These calculated values have been blurred a little, so none is exact.

Evaluating the metastable (0/-) level relative to the valence band maximum for the Cu-Sn pair (Cu_i–Sn_Si) in alpha-quartz silica (P3221) (remark: the host may rearrange around Sn_Si–Cu_i(-1)) with approximate HSE06 gives 4.60 eV.
Result for the O-C pair (O_i–C_Al) in alpha-alumina (remark: some electrons of C_Al–O_i(-5) may be the host's own; C_Al–O_i(-5) may not be converged), approximate HSE06 level, (3-/5-) level relative to the valence band maximum: 7.73 eV.
Note that the approximate HSE06 Eb (positive if bound) for neutral defects for the Y-Si pair (Y_Ge–Si_Ge) in alpha-quartz germanium dioxide (P3121) (remark: Si_Ge–Y_Ge can rearrange into a lower defect; Y_Ge can rearrange into a lower defect) is about 0.44 eV.
We report the approximate HSE06 Eb (positive if bound) for neutral defects for the Sr-La pair (Sr_Hf–La_Hf) in monoclinic hafnium oxide (P21/c) (remark: the host may rearrange around La_Hf–Sr_Hf(0); the host may rearrange around Sr_Hf(0)) as about 1.22 eV.
We consider interstitial C (C_i) diffusion in YAG (Y3Al5O12) (Ia-3d, garnet, charge state +4), for which the approximate HSE06 migration barrier in all three dimensions is about 2.09 eV.
The approximate r2SCAN (VASP, on a learned potential's structure, coarse mesh) data give the average segregation energy per defect for the Rh Σ5(210) GB with interstitial B (site 1) and substitutional P (large-volume site) as about -1.34 eV.
The entry for the a-SiO2/PbPt interface (remark: a learned potential made the glass) records the approximate r2SCAN ideal work of separation with unrelaxed surfaces as about 0.23 J/m^2.
For a system consisting of a vertical CH/MoTeS heterostructure of monolayers (remark: unreliable, as it has next to no gap; this method failed a lab check: barrier for holes), the approximate r2SCAN+rVV10 with HSE06 band edges Ev(MoTeS) - Ev(CH) is about -0.46 eV.
For the H-Y pair (H_i–Y_Zr) in monoclinic zirconia, the (+/0) level relative to the valence band maximum at the approximate HSE06 level of theory is about 0.13 eV.
Within approximate HSE06, the impurity segregation energy (interface minus bulk Si0.75Ge0.25) for Be_Ge or Be_Si at the Si0.75Ge0.25/Si(110) interface (areal density 1.19 × 10¹⁴ cm⁻²) (remark: the alloy is an ordered stand-in) comes to about 0.1 eV.
The approximate r2SCAN with hybrid band edges functional places the hole tunneling barrier for amorphous Sc0.8Ba0.2O1.4 on InSb (remark: a learned potential made the glass; this method failed its lab check) at about 2.46 eV.
System: the Zr-F pair (Zr_Al–F_O) in corundum (alumina); functional: approximate HSE06; Eb (positive if bound) for F_O^- + Zr_Al^- ⇌ (F_O-Zr_Al)^2-: 2.0 eV.
If approximate r2SCAN is used for interstitial Mo (Mo_i) diffusion in gallium phosphide (GaP) (F-43m, zinc-blende, charge state 0) (remark: If the spin changes on the way, to 4 unpaired electrons, the barrier in r2SCAN could be as low as 1.72 eV; If the spin changes on the way, to 4 unpaired electrons, the barrier in HSE06 could be as low as 1.74 eV; If the spin changes on the way, to 2 unpaired electrons, the barrier in r2SCAN in the smaller cell could be as low as 2.10 eV), the resulting migration barrier in all three dimensions is about 2.56 eV.
The Ev(In0.5Ga0.5As) - Ev(InP) for the junction between the In0.5Ga0.5As layer and the underlying (001)-oriented InP, according to approximate r2SCAN, is about 0.57 eV.
Next is As_Ge at the a-Ti0.50(Si,Ge)0.50/Si0.5Ge0.5 contact (plane 5, site 3, 3 Ge + 1 Si neighbours, sample 9), where approximate HSE06+SOC puts the E_seg relative to the bulk at -0.2 eV.
Approximate PBE0 predicts the (0/-) level relative to the valence band maximum for the N-Ga pair (N_O–Ga_Al) in theta-alumina to be about 3.10 eV.
